Q: What does ML-r2SCAN+rVV10 shifted to the HSE06 gap give for LiCdInBr6 (space group P312)?
A: The n(E ⊥ c) at 589 nm is 2.03.

Task: estimate the ML-r2SCAN shifted to the HSE06 gap result for K5Na5CuAgTe2H4 (space group P4/mmm).
Answer: n(E ⊥ c) at 589 nm 2.23

Q: What does ML-r2SCAN shifted to the HSE06 gap+SOC give for CsCa(BF4)Cl2 (space group P-4m2)?
A: The n(E ⊥ c) at 589 nm is 1.53.

Task: estimate the ML-r2SCAN shifted to the HSE06 gap result for NaCuPu2O2Se2 (space group P-4m2).
Answer: n(E ⊥ c) at 589 nm 2.95

Q: What does ML-r2SCAN shifted to the HSE06 gap+SOC give for Tl2HgPdSe4 (space group I-42m)?
A: The n(E ⊥ c) at 589 nm is 3.72.

Q: What does ML-r2SCAN+rVV10 shifted to the HSE06 gap give for Bi2Sn3Te6 (space group R-3m)?
A: The n(E ⊥ c) at 589 nm is 4.61.

Task: estimate the ML-r2SCAN shifted to the HSE06 gap result for Cs2Pb(NO3)2Br2 (space group I41/amd).
Answer: n(E ⊥ c) at 589 nm 1.90

Q: What does ML-r2SCAN shifted to the HSE06 gap give for PbSrFe2O8 (space group R-3)?
A: The n(E ⊥ c) at 589 nm is 2.71.

Q: What does ML-r2SCAN+rVV10 shifted to the HSE06 gap give for Ga2Te7Pb (space group I4/mcm)?
A: The n(E ⊥ c) at 589 nm is 5.09.

Q: What does ML-r2SCAN shifted to the HSE06 gap give for RbZnScF6 (space group P-31c)?
A: The n(E ⊥ c) at 589 nm is 1.41.

Q: What does ML-r2SCAN shifted to the HSE06 gap give for TlV3O6(LaO3)2 (space group P63)?
A: The n(E ⊥ c) at 589 nm is 2.20.

Task: estimate the ML-r2SCAN shifted to the HSE06 gap result for LaBiO2Te (space group P3m1).
Answer: n(E ⊥ c) at 589 nm 3.43